These calculated values have been blurred a little, so none is exact.

Going by approximate r²SCAN, the free energy of solute segregation to grain boundaries for Pb in hcp Co at 850 K should be about -0.77 eV.
The approximate r²SCAN data give the free energy of solute segregation to grain boundaries for Ni with Y in solid solution (550 K) as about -1.40 eV.
Question: For W with Ga in solid solution (800 K), what is the free energy of solute segregation to grain boundaries in approximate r²SCAN? Answer: about -0.7 eV.
In the approximate r²SCAN description of Mo with Co in solid solution (700 K), the free energy of solute segregation to grain boundaries is about -1.09 eV.
When Mo with Te in solid solution (500 K) is treated with approximate r²SCAN, the free energy of solute segregation to grain boundaries is -1.3 eV.
Note on Rh with Au in solid solution (600 K): free energy of solute segregation to grain boundaries with approximate r²SCAN is about -0.4 eV.
Estimated free energy of solute segregation to grain boundaries for W with Pd in solid solution (400 K) (approximate r²SCAN): about -1.4 eV.
Here the free energy of solute segregation to grain boundaries for Cl in Ir at 550 K is given by approximate r²SCAN as about -1.93 eV.
